About these data: all values are estimated by a machine-learned model of the named method and are neither calculated nor measured. Some random noise has been added.

With the ML-r2SCAN functional, the interfacial work of separation for Ti-ended Mn5Si3-type Ti5Si3(0001) covered first with 9.1e14 atoms/cm² of O and then with In(101) (remark: not checked against measurements) works out to 0.7 J/m2.
Turning to the NiAl(110)/N-ended ε-Fe2N-type Ta2N(-12-11) interface after the addition of P impurities at 1.2e15 cm⁻² (remark: this method has passed no lab check, and failed one on pairs that react), the ML-r2SCAN+rVV10 relaxed work of separation (impurity left on the energetically preferred surface) amounts to about 1.9 J/m2.
With the ML-r2SCAN functional, the separation energy per unit area (after relaxation, impurity kept on the side that minimizes the energy) for Mo(110)/Ni2Si(100) (Co2Si structure) with S at 0.55 monolayer coverage between film and substrate (remark: not checked against measurements) works out to about 1.2 J/m².
When the Mo(110)/La2SiO5(-101) (X1 oxyorthosilicate structure) junction incorporating Al at 6.2 atoms per nm² (remark: not checked against measurements) is treated with ML-r2SCAN, the relaxed adhesion energy (work per area to split the interface, minimized over which surface keeps the impurity) is about 1.0 J/m².
Evaluating the film-substrate work of separation (including relaxation, with the impurity remaining on the surface where it is more stable) for the Sn(100)/rock salt-type ZrN(001) interface after the addition of 0.67 ML of N (remark: this method has passed no lab check, and failed one on pairs that react) with ML-r2SCAN+rVV10 gives about 1.9 J/m².
The ML-r2SCAN functional places the work of separation after relaxation for Au(001) bonded to Si-ended FeSi-type CoSi(111) with H impurities at 1.2e15 cm⁻² in between (remark: not checked against measurements) at 0.8 J/m2.
The value we adopt for the ML-r2SCAN film-substrate work of separation (including relaxation, with the impurity remaining on the surface where it is more stable) of W(110) on matlockite-type LaOBr(001) with Zr at an areal density of 5.8 nm^-2 trapped beneath the film (remark: not checked against measurements) is about 0.47 J/m2.
The predicted work of separation (relaxed, with the impurity staying on whichever surface gives the lower energy) for the interface between W(110) and CaF2(111) (fluorite structure) containing 2.6 Cl atoms per square nanometre (remark: not checked against measurements), using ML-r2SCAN, is 0.14 J/m².
Note that the ML-r2SCAN relaxed separation work (lower of the values for leaving the impurity on the film or on the substrate) for a film of Zn(0001) on MoSi2(110) (molybdenum disilicide structure) with an amount of B equivalent to 1/4 ML at the interface (remark: not checked against measurements) is 1.8 J/m2.
System: Ir(111) on wolframite-type MgWO4(010) with 8.0 C atoms per square nanometre where the two meet (remark: this method failed a lab check: a work of adhesion's change between two substrates); functional: ML-r2SCAN+rVV10; relaxed separation work (lower of the values for leaving the impurity on the film or on the substrate): about 0.6 J/m².
Estimated work of separation (relaxed separated slabs minus the joined interface, per unit area, with the impurity on its preferred side) for Co(0001) bonded to rock salt-type LiF(001) with B impurities at 3.2e14 cm⁻² in between (remark: this method failed a lab check: a work of adhesion's change between two substrates) (ML-r2SCAN+rVV10): 0.4 J/m².
This section concerns MoSi2(001) (molybdenum disilicide structure) covered first with B at an areal density of 11.7 nm^-2 and then with Cu(001) (remark: this method has passed no lab check, and failed one on pairs that react), whose relaxed adhesion energy (work per area to split the interface, minimized over which surface keeps the impurity) in ML-r2SCAN+rVV10 is about 3.16 J/m2.
Checked the ML-r2SCAN+rVV10 relaxed interfacial work of separation for the In(101)/ZrSi2(001) (C49 structure) interface with Cl at a dose of 1.3e15 cm^-2 (remark: this method has passed no lab check, and failed one on pairs that react) and got about 0.9 J/m2.
For a film of In(101) on TiSi(210) (FeB structure) with F at a coverage of 1.07 ML at the interface (remark: not checked against measurements), the ML-r2SCAN relaxed adhesion energy (work per area to split the interface, minimized over which surface keeps the impurity) is 0.4 J/m².
